Surrogate-model predictions

A complex of substitutional gold and interstitial vanadium in C (Fd-3m) was studied in surrogate HSE06, where its binding energy Eb (positive if bound) for (Au_C–vanadium_i) (q = -2) from Au_C (q = -2) + vanadium_i (q = 0) equals 4.78 eV.

A nearest-neighbor pair of La replacing a Ga atom and Be substituting for Ga in β-Ga2O3 (C2/m) was studied in estimated HSE06 (remark: shallow levels aren't counted), where its thermodynamic 0/-1 level above the valence band equals 1.41 eV.

Within ML-estimated HSE06, a Nb atom occupying a Hf site paired with Nb substituting for Hf in monoclinic HfO2 is found to have a reaction energy gain for Nb_Hf(+1) + Nb_Hf(+1) → Nb_Hf–Nb_Hf(+2) of -0.13 eV.

The C_O substitutional defect adjacent to one Si atom in place of a host O atom in α-quartz SiO2 was studied in ML-estimated HSE06 (remark: shallow levels aren't counted), where its +3/+2 level relative to the VBM equals 0.22 eV.